* Na3Ce3GeAs2H3 (P-3m1): ML-r²SCAN plasma energy 0.8 eV
* Sc4Zn2AgPd (C2/m): ML-r²SCAN plasma energy 3.9 eV
* tetragonal N3Sc2Ti (I4/mmm, No. 139): ML-r2SCAN+rVV10 plasma energy 4.9 eV
* orthorhombic AgSb2Sr2 (Pmmm, No. 47): ML-r2SCAN+rVV10 plasma energy 2.3 eV